crystal; method; remark; formation energy per atom [eV/atom]
amorphous silicon-boron-carbon-hydrogen (15 at.% Si, 46 at.% B, 11 at.% C and 28 at.% H, 1.914 g/cm3); ML-r2SCAN+rVV10; a learned potential made the glass; 0.2
a-Se₀.₈₂Sn₀.₁₄Sb₀.₀₄; ML-r2SCAN+rVV10; a learned potential made the glass; -0.1
amorphous Hf65Ti27Zr8 oxide; ML-r2SCAN+rVV10; a learned potential made the glass; -3.6
amorphous Ge46Sn42Ni12 oxide; ML-r2SCAN+rVV10; a learned potential made the glass; -1.7
amorphous Te7Se93; ML-r2SCAN+rVV10; a learned potential made the glass; 0.1
a-B₀.₇₃Ge₀.₁₆Si₀.₁₁O₁.₆₄; ML-r2SCAN+rVV10; a learned potential made the glass; -2.4
a-Al₀.₅₃Sr₀.₄₇O₁.₂₇; ML-r2SCAN+rVV10; a learned potential made the glass; -3.2
Fe₀.₅₅Co₀.₃₇Sc₀.₀₈ amorphous alloy; ML-r²SCAN; a learned potential made the glass; 0.0
Co₀.₇₅Hf₀.₁₃Ni₀.₁₂ amorphous alloy; ML-r²SCAN; a learned potential made the glass; 0.0
a-Ta₀.₇₅Si₀.₂₅O₂.₃₈; ML-r2SCAN+rVV10; a learned potential made the glass; -3.0
a-Sn₀.₅₇Al₀.₂₇Ga₀.₁₆O₁.₇₈; ML-r2SCAN+rVV10; a learned potential made the glass; -2.1
a-Te₀.₄₉Hf₀.₄₂Se₀.₀₉; ML-r2SCAN+rVV10; a learned potential made the glass; -0.7
amorphous Si0.8Al0.09Ga0.07In0.04Ox; ML-r2SCAN+rVV10; a learned potential made the glass; -2.9
Fe₀.₆₆P₀.₁₃Ga₀.₁₃Si₀.₀₈ amorphous alloy; ML-r²SCAN; a learned potential made the glass; -0.1
amorphous hafnium silicon oxynitride (Hf₀.₇₇Si₀.₂₃O₀.₈₃₉N₀.₇₇₄); ML-r2SCAN+rVV10; a learned potential made the glass; -2.6
amorphous scandium boron aluminum oxynitride (Sc₀.₄₈B₀.₄₅Al₀.₀₇O₀.₉₁₃N₀.₃₉₁); ML-r2SCAN+rVV10; a learned potential made the glass; -2.6
a-Nb₀.₉₆Ta₀.₀₄Ox; ML-r2SCAN+rVV10; a learned potential made the glass; -2.8
a-Al₀.₄₄Pb₀.₃Bi₀.₂₆O₁.₃₅; ML-r2SCAN+rVV10; a learned potential made the glass; -2.2
Mo₀.₇₉P₀.₁₄Ba₀.₀₇ amorphous alloy; ML-r²SCAN; a learned potential made the glass; 0.1
a-Se₀.₆₈Sb₀.₂₇S₀.₀₅; ML-r2SCAN+rVV10; a learned potential made the glass; -0.1
a-Sn₀.₇₁Si₀.₁₈Hf₀.₁₁Ox; ML-r2SCAN+rVV10; a learned potential made the glass; -2.1
a-Ge₀.₄₃Te₀.₂₂As₀.₁₉Se₀.₁₆; ML-r2SCAN+rVV10; a learned potential made the glass; 0.0
amorphous Ta62Nb29Cu9 oxide; ML-r2SCAN+rVV10; a learned potential made the glass; -2.9
amorphous Nb16S84; ML-r2SCAN+rVV10; a learned potential made the glass; -0.3